| Compound | Theory | Remark | Result |
|---|---|---|---|
| Si0.46875Ge0.53125/InAs on GaAs(001) | ML-HSE06+SOC | this method failed a lab check | valence band offset Ev(Si0.46875Ge0.53125) − Ev(InAs) -0.12 eV |
| interface of MgTe0.6875S0.3125 with Mg0.8125Cd0.1875Se, (110) orientation, at the in-plane lattice constant of MgS0.3125Te0.6875 | ML-HSE06+SOC | this method failed a lab check | valence band offset Ev(MgS0.3125Te0.6875) − Ev(Cd0.1875Mg0.8125Se) 0.65 eV |